Estimates, from a fitted model

For each compound: ML-estimated modulus of rigidity [GPa]; ML-estimated room-temperature thermal conductivity [W/(m K)]; ML-estimated elastic modulus E [GPa]; ML-estimated average volume per atom [Å³]; ML-estimated formation enthalpy [eV per atom]
Mn$_{0.03}$Fe$_{0.97}$H$_{2}$O$_{2}$ 29.2 4.0 72 8.24 -1.2
Mn$_{2}$S$_{7}$Sc$_{2}$ 30.1 2.7 75 20.1 -1.4
Mg1.8Be0.2Si0.79Sn0.2Sb0.01 45.5 3.5 103 21.1 -0.21
Ta5Co3Sb9 66 10 170 20.0 -0.24
Sc$_{2}$SrAl$_{2}$O$_{7}$ 94 3.4 236 11.17 -3.6
CrCoNi0.9Pd0.1 87 24 228 11.59 0.00
SrCo 10.0 5.4 26.5 31.0 0.08
Ti$_{3}$Si$_{0.4}$Sn$_{0.6}$C$_{2}$ 123 31 294 12.79 -0.9
Ba$_{3}$Be$_{2}$V$_{6}$Ni$_{6}$O$_{26}$ 46.6 3.1 115 12.14 -2.4
TaC$_{0.8277}$N$_{0.1023}$ 201 32 483 11.18 -0.76
Mn$_{1.505}$Fe$_{0.645}$Pd$_{5}$B$_{2}$ 56 12 151 12.70 -0.34
Hf$_{0.02}$Ta$_{0.98}$C$_{0.994}$ 220 52 510 11.02 -0.75
Na$_{3}$P$_{11}$H$_{9}$N$_{3}$ 9.9 1.9 24.6 15.92 -0.18
Ni$_{0.87}$Zn$_{0.15}$O$_{2}$ 52 10 136 10.03 -0.9
Cs$_{4}$Be$_{6}$Ge$_{3}$H$_{6}$O$_{17}$ 29.2 2.0 74 12.88 -2.2
LuNb$_{3}$Sn$_{2}$O$_{5}$ 64 11 163 14.78 -2.3
tetragonal Na$_{3}$Cu$_{2}$F$_{7}$ (#139) 24.0 2.4 62 12.13 -2.4
F0.08V1.92Al20.2 45.0 19 121 16.65 -0.14
SrTe8Mo6 22.6 1.5 57 25.3 -0.47
Zr0.5Hf0.5In0.967 59 26 152 21.7 -0.41
Ag$_{2}$B$_{3}$Rh$_{8}$ 78 26 205 12.62 -0.20
SrMoSiS$_{5}$ 23.2 1.6 59 22.3 -1.2
Ti0.8Ga0.2 52 7.3 139 16.66 -0.26
ClF$_{5}$ 5.1 1.1 13.1 14.99 -0.71